Values estimated by a neural network for known or invented materials (not simulated directly).

trigonal Na6YHRu2O11 (P3_121) by ML-hybrid DFT (HSE06) → high-frequency dielectric constant ε_∞ 4.0
orthorhombic FeHfTaO6 (iron hafnium tantalum oxide) (Pbcn) by ML-hybrid DFT (HSE06) → high-frequency dielectric constant ε_∞ 4.9
YVSbO6 (Cc) by ML-HSE06, on the structure from r2SCAN+U → high-frequency dielectric constant ε_∞ 4.3
monoclinic Sn5MnBa3Te8Se (C2/m) by ML-hybrid DFT (HSE06) → high-frequency dielectric constant ε_∞ 13